Estimates for ideal, clean interfaces

| Formula | Method | Remark | Result |
|---|---|---|---|
| film of Ti (10-10) on ε-GaSe (0001) | ML-predicted r2SCAN+rVV10 | this method failed a lab check: work of separation | work of separation (WoS) 2.26 J m-2 |
| film of ScAs (100) on TiB$_2$ (10-12) | ML-predicted r2SCAN+rVV10 | - | work of separation (WoS) 2.13 J m-2 |
| I41/amd Sn(101) on F-43m BP(110) | ML-predicted r2SCAN+rVV10 | this method failed a lab check: work of separation | work of separation (WoS) 1.37 J m-2 |
| film of TaO$_2$ (100) on La$_3$TaO$_7$ (110) | ML-predicted r2SCAN+rVV10 | this method failed a lab check: work of separation | work of separation (WoS) 1.82 J m-2 |
| Pm-3m TiTc(100) on P63/mmc K3Bi(10-11) | ML-predicted r2SCAN+rVV10 | this method failed a lab check: work of separation | work of separation (WoS) 1.26 J m-2 |
| rock salt-structured HfC (001) covered by CuZn (110) | ML-predicted r2SCAN+rVV10 | this method has passed no lab check, and failed one on pairs that react | interfacial cleavage energy 2.23 J m-2 |
| P6/mmm NbAu2(10-11) on Fm-3m Ca(110) | ML-predicted r2SCAN+rVV10 | - | work of separation (WoS) 2.53 J m-2 |
| film of NbAs (101) on AlB2-type YSi$_2$ (11-20) | ML-predicted r2SCAN+rVV10 | - | work of separation (WoS) 2 J m-2 |